These calculated values have been blurred a little, so none is exact

1. monoclinic HfO2, complex of Ti at a Hf site and interstitial Li: approximate HSE06 complex binding energy, Ti_Hf(0) + Li_i(+1) → Ti_Hf–Li_i(+1) 0.45 eV